# A fitted model's guesses (not calculations)

Formula; Symmetry; Method; Estimated band gap [eV]
CsTlTe; No. 11; ML-HSE06 hybrid DFT; 1.9
Cu24As7PoS31I; No. 8; ML-HSE06 hybrid DFT; 0.8
Y3ScO6; No. 206; ML-HSE06 hybrid DFT; 5.3
BiAl3N4; No. 8; ML-HSE06 hybrid DFT; 1.5